The numbers that follow are not calculations or measurements: all are machine-learned estimates of what the specified method would give. Some random noise has been added.

We report the estimated r2SCAN minimum segregation energy (interface minus semiconductor interior, at the most favourable site) for Al at a site normally held by Ge at the interface that Ge(110) forms with CoSi2 (remark: an idealized interface) as -1.4 eV.
In this work, the dopant segregation energy for Be at a site normally held by Ge at the Ge(111) face beneath a layer of C49-TiSi2 (C49) (remark: an idealized interface) at the estimated r2SCAN level is about -0.34 eV.
Note that the estimated HSE06 binding energy of the added interstitial for a monovacancy with four Sb substituted in its first shell in Ge after capturing interstitial Na (remark: all defects neutral) is 1.2 eV.
At the estimated r2SCAN level, the segregation energy (final minus initial energy as the dopant leaves the semiconductor interior for the best interface site) for the P_Si substitutional defect at the Si(001) face beneath a layer of Nb3Ge (A15) (remark: an idealized interface) is -1.00 eV.
The estimated HSE06 complex binding energy (sum of the two neutral formation energies minus that of the neutral pair) for the nearest-neighbour pair of the Al interstitial and an extra Mo atom between lattice sites in Si is about 1.3 eV.
The table lists the estimated HSE06 pair binding strength (energy by which the neutral pair lies below its separate neutral constituents) for the nearest-neighbour pair of Mn at a site normally held by Y and C occupying one O site in bixbyite Y2O3 as 3.6 eV.
Our estimated r2SCAN+rVV10 estimate of the relaxed film-substrate work of separation for Co(0001) on α-cristobalite-type SiO2(101) with C at a dose of 8.6e14 cm^-2 where the two meet (remark: this method failed a lab check: a work of adhesion's change between two substrates) is 0.3 J/m².
Note that the estimated r2SCAN relaxed separation work (lower of the values for leaving the impurity on the film or on the substrate) for the interface between Cu(111) and Sc-ended ScB2(0001) (aluminium diboride structure) containing an amount of Cr equivalent to 0.21 ML (remark: not checked against measurements) is about 2.8 J/m2.
Estimated r2SCAN | Sb substituting for Si at the Si(111) face beneath a layer of Sb (arsenic type) (remark: an idealized interface) | bulk-to-interface transfer energy (dopant energy at the best interface site minus that in the semiconductor) | about -1.0 eV
Based on estimated r2SCAN, the separation energy per unit area (after relaxation, impurity kept on the side that minimizes the energy) for a layer of In(101) on a substrate of TaN-ended Ta2N(11-21) (ε-Fe2N structure) with 1.09 ML of Mn sandwiched between them (remark: not checked against measurements) is estimated at about 2.9 J/m².
